Surrogate-model predictions

| Formula | Theory | Remark | Work of separation [J/m²] |
|---|---|---|---|
| hexagonal Zr5Si3 (10-10) grown on D03 Fe3Si (110) | ML-r²SCAN+rVV10 | - | 3.72 |
| Fm-3m TiC(100) on Pm-3m FeRh(100) | ML-r²SCAN+rVV10 | - | 4.52 |
| R-3m Ti5Al2C3(0001) on I4/mmm Bi2O2Te(112) | ML-r²SCAN+rVV10 | this method failed a lab check: work of separation | 4.38 |
| orthorhombic HfSi (210) grown on tetragonal Ca3BN3 (110) | ML-r²SCAN+rVV10 | this method failed a lab check: work of separation | 1.35 |